Estimates for ideal, clean interfaces

Compound & Theory & Remark & Ideal work of separation [J/m2] \\
\hline
cubic LaPt$_2$(100) with a cubic ScAl$_3$(110) overlayer & ML-predicted r²SCAN+rVV10 & - & 2.92 \\
orthorhombic GeSe(100) with a hexagonal BaAg$_5$(0001) overlayer & ML-predicted r²SCAN+rVV10 & this method failed a lab check: work of separation & 0.91 \\
fcc Pb(110) with a rhombohedral Ti$_2$O$_3$(0001) overlayer & ML-predicted r²SCAN+rVV10 & - & 1.36 \\
Cmcm YSi(001) on P-31m SrSb2O6(10-12) & ML-predicted r²SCAN+rVV10 & this method failed a lab check: work of separation & 2.38 \\
rhombohedral PtTe(0001) with a CsCl-type SmRh(100) overlayer & ML-predicted r²SCAN+rVV10 & - & 2.13 \\
Fddd BaAu2P4(001) on F-43m ZnS(110) & ML-predicted r²SCAN+rVV10 & - & 0.9 \\
hexagonal Cr$_2$AlC(0001) with a cubic SrTl(111) overlayer & ML-predicted r²SCAN+rVV10 & - & 2.39 \\
Pt(111) on W-ended W2B(001) (CuAl2 structure) & ML-predicted r²SCAN+rVV10 & this method has passed no lab check, and failed one on pairs that react & 6.25 \\
trigonal CaMg$_2$As$_2$(10$\bar{1}$1) with a hexagonal Sr(10$\bar{1}$1) overlayer & ML-predicted r²SCAN+rVV10 & this method failed a lab check: work of separation & 1.07 \\
Pnma Bi2S3(100) on R-3m LaCuO2(01-12) & ML-predicted r²SCAN+rVV10 & - & 0.48 \\
Pm-3m ScPt(110) on Pm-3n W(110) & ML-predicted r²SCAN+rVV10 & - & 3.71 \\
cubic Pd$_{13}$Te$_3$(111) with a cubic YIr$_2$(111) overlayer & ML-predicted r²SCAN+rVV10 & - & 3.81 \\